{"formula": "a-SiO2/a-HfO2 interface with Ca–La oxide interlayer (cation ratio 50:50)", "xc": "ML-r2SCAN", "remark": "a learned potential made the glass; this method failed a lab check; the HfO2 is largely crystalline", "Vth shift [V]": -0.79}
{"formula": "amorphous SiO2/HfO2 with an oxide layer of 75% Eu and 25% Lu", "xc": "ML-r2SCAN", "remark": "a learned potential made the glass; this method failed a lab check; the HfO2 is largely crystalline", "Vth shift [V]": -0.38}
{"formula": "a-SiO2/a-HfO2 interface with Mg–In oxide interlayer (cation ratio 75:25)", "xc": "ML-r2SCAN", "remark": "a learned potential made the glass; this method failed a lab check; the HfO2 is largely crystalline", "Vth shift [V]": -0.32}
{"formula": "a-SiO2/a-HfO2 interface with Ba–Bi oxide interlayer (cation ratio 75:25)", "xc": "ML-r2SCAN", "remark": "a learned potential made the glass; this method failed a lab check; the HfO2 is largely crystalline", "Vth shift [V]": -1.30}
{"formula": "a-SiO2/a-HfO2 interface with Zr–Ti oxide interlayer (cation ratio 75:25)", "xc": "ML-r2SCAN", "remark": "a learned potential made the glass; this method failed a lab check; the HfO2 is largely crystalline", "Vth shift [V]": -0.06}
{"formula": "a-SiO2/a-HfO2 interface with P–Nd oxide interlayer (cation ratio 75:25)", "xc": "ML-r2SCAN", "remark": "a learned potential made the glass; this method failed a lab check; the HfO2 is largely crystalline", "Vth shift [V]": -0.49}
{"formula": "a-SiO2/a-HfO2 interface with Rb–Ta oxide interlayer (cation ratio 75:25)", "xc": "ML-r2SCAN", "remark": "a learned potential made the glass; this method failed a lab check; the HfO2 is largely crystalline", "Vth shift [V]": -1.59}
{"formula": "a-SiO2/a-HfO2 interface with Ti–Nb oxide interlayer (cation ratio 75:25)", "xc": "ML-r2SCAN", "remark": "a learned potential made the glass; this method failed a lab check; the HfO2 is largely crystalline", "Vth shift [V]": -0.12}
{"formula": "a-SiO2/a-HfO2 interface with B–Pm oxide interlayer (cation ratio 50:50)", "xc": "ML-r2SCAN", "remark": "a learned potential made the glass; this method failed a lab check; the HfO2 is largely crystalline", "Vth shift [V]": -0.37}
{"formula": "amorphous SiO2/HfO2 with a mixed-oxide dipole layer (50% Sc, 50% Lu, 10.9×10¹⁴ cations/cm²)", "xc": "ML-r2SCAN", "remark": "a learned potential made the glass; this method failed a lab check; the HfO2 is largely crystalline", "Vth shift [V]": -0.18}
{"formula": "amorphous SiO2/HfO2 with an oxide layer of 75% Li and 25% Ti", "xc": "ML-r2SCAN", "remark": "a learned potential made the glass; this method failed a lab check; the HfO2 is largely crystalline", "Vth shift [V]": -0.78}
{"formula": "amorphous SiO2/HfO2 with an oxide layer of 75% Pb and 25% Ta", "xc": "ML-r2SCAN", "remark": "a learned potential made the glass; this method failed a lab check; the HfO2 is largely crystalline", "Vth shift [V]": -0.73}
{"formula": "amorphous SiO2/HfO2 with an oxide layer of 75% Pm and 25% Be", "xc": "ML-r2SCAN", "remark": "a learned potential made the glass; this method failed a lab check; the HfO2 is largely crystalline", "Vth shift [V]": -0.44}
{"formula": "amorphous SiO2/HfO2 with an oxide layer of 50% La and 50% Bi", "xc": "ML-r2SCAN", "remark": "a learned potential made the glass; this method failed a lab check; the HfO2 is largely crystalline", "Vth shift [V]": -0.71}
{"formula": "a-SiO2/a-HfO2 interface with Li–Sc oxide interlayer (cation ratio 75:25)", "xc": "ML-r2SCAN", "remark": "a learned potential made the glass; this method failed a lab check; the HfO2 is largely crystalline", "Vth shift [V]": -0.72}
{"formula": "amorphous SiO2/HfO2 with an oxide layer of 75% Li and 25% La", "xc": "ML-r2SCAN", "remark": "a learned potential made the glass; this method failed a lab check; the HfO2 is largely crystalline", "Vth shift [V]": -0.84}
{"formula": "amorphous SiO2/HfO2 stack with a layer of promethium oxide at a cation areal density of 10.9×10¹⁴ cm⁻²", "xc": "ML-r2SCAN", "remark": "a learned potential made the glass; this method failed a lab check; the HfO2 is largely crystalline", "Vth shift [V]": -0.55}
{"formula": "a-SiO2/a-HfO2 interface with Nb–U oxide interlayer (cation ratio 75:25)", "xc": "ML-r2SCAN", "remark": "a learned potential made the glass; this method failed a lab check; the HfO2 is largely crystalline", "Vth shift [V]": -0.26}
{"formula": "amorphous SiO2/HfO2 with a dipole layer of W oxide", "xc": "ML-r2SCAN", "remark": "a learned potential made the glass; this method failed a lab check; the HfO2 is largely crystalline", "Vth shift [V]": -0.22}
{"formula": "a-SiO2/a-HfO2 interface with Li–In oxide interlayer (cation ratio 75:25)", "xc": "ML-r2SCAN", "remark": "a learned potential made the glass; this method failed a lab check; the HfO2 is largely crystalline", "Vth shift [V]": -0.76}
{"formula": "amorphous SiO2/HfO2 with an oxide layer of 50% Eu and 50% U, at 3.6×10¹⁴ cations/cm²", "xc": "ML-r2SCAN", "remark": "a learned potential made the glass; this method failed a lab check; the HfO2 is largely crystalline", "Vth shift [V]": -0.24}
{"formula": "a-SiO2/a-HfO2 interface with Ga–Tc oxide interlayer (cation ratio 50:50)", "xc": "ML-r2SCAN", "remark": "a learned potential made the glass; this method failed a lab check; the HfO2 is largely crystalline", "Vth shift [V]": -0.06}
{"formula": "a-SiO2/a-HfO2 interface with Mo–Sn oxide interlayer (cation ratio 75:25)", "xc": "ML-r2SCAN", "remark": "a learned potential made the glass; this method failed a lab check; the HfO2 is largely crystalline", "Vth shift [V]": -0.23}
{"formula": "amorphous SiO2/HfO2 with a mixed-oxide dipole layer (50% Cs, 50% In, 3.6×10¹⁴ cations/cm²)", "xc": "ML-r2SCAN", "remark": "a learned potential made the glass; this method failed a lab check; the HfO2 is largely crystalline", "Vth shift [V]": -1.26}